Estimated by a model fitted to DFT

Q: What does ML-HSE give for Na_Hf-N_O in ferroelectric orthorhombic HfO₂?
A: The binding energy (positive if they attract) (N_O(+3) + Na_Hf(-3) → N_O–Na_Hf(0)) is 2.81 eV.

Q: What does ML-HSE give for Niᵢ-Feᵢ in 4H-SiC (remark: shallow levels aren't counted)?
A: The transition level below conduction band (+2/+1) is 2.47 eV.

Task: estimate the estimated r²SCAN result for vacancy-assisted diffusion of substitutional phosphorus on oxygen sites in corundum Al₂O₃ (R3̄c) (1- charge state).
Answer: migration barrier 4.88 eV

Q: What does ML-predicted HSE give for Liᵢ-K_Ga in β-Ga₂O₃ (C2/m)?
A: The binding energy (positive if they attract) (Fermi level at the conduction band's bottom) is 1.23 eV.

Q: What does estimated HSE give for Y on Ga's site next to interstitial Li in wurtzite GaN (P63mc)?
A: The binding energy (positive if they attract) (between neutral defects) is 0.11 eV.

Task: estimate the ML-estimated HSE result for Se on O's site next to Y on Zr's site in monoclinic ZrO2 (P21/c) (remark: shallow levels aren't counted).
Answer: transition level above valence band (+3/+1) 1.12 eV

Q: What does surrogate HSE give for Crᵢ-Coᵢ in Si (remark: shallow levels aren't counted)?
A: The transition level above valence band (+2/+1) is 0.43 eV.